These calculated values have been blurred a little, so none is exact.

If you need the work of separation W_sep for Mo(110) on Ti-ended Ti5Si3(0001) (Mn5Si3 structure), approximate r2SCAN+rVV10 gives 3.55 J/m².
The value we adopt for the approximate r2SCAN+rVV10 work of separation W_sep of Li (110) in contact with YOF (0001) (remark: this method failed its lab check) is 0.6 J/m².
[approximate r2SCAN+rVV10] The work of separation W_sep for a film of half-Heusler YNiSb (100) on cubic BaS (100) is about 1.27 J/m².
Modelling a film of orthorhombic YF3 (010) on monoclinic SrBiO3 (10-1) with approximate r2SCAN+rVV10, one finds that the work of separation W_sep is 1.5 J/m².
The approximate r2SCAN+rVV10 number for the work of separation W_sep of a film of WC-type ZrTe (10-11) on hexagonal BaNiO3 (10-10) (remark: this method failed a lab check: work of separation) is about 2.85 J/m².
Within approximate r2SCAN+rVV10, the work of separation W_sep for a film of tetragonal Ti5Te4 (110) on face-centered cubic Ni (100) comes to about 2.47 J/m².
Next is a film of tetragonal Ti4O5 (100) on tetragonal TaRu (110), where approximate r2SCAN+rVV10 puts the work of separation W_sep at 3.7 J/m².
